Surrogate-model predictions

ML-predicted r2SCAN+rVV10 predicts that P6/mmm ScB2(0001) on P-3m1 La2O2Se(0001) (remark: this method failed a lab check: work of separation) has a work of separation of 1.83 J/m².

ML-predicted r2SCAN+rVV10 predicts that ZnAl2S4(100) covered by BaS(100) has a work of separation of 0.44 J/m².

ML-predicted r2SCAN+rVV10 gives Fm-3m Th(111) on P2/c Lu2WO6(001) (remark: this method failed a lab check: work of separation) a work of separation of 2.67 J/m².

ML-predicted r2SCAN+rVV10 predicts that SrF2(111) covered by CuS(0001) (remark: this method failed a lab check: work of separation) has a work of separation of 0.47 J/m².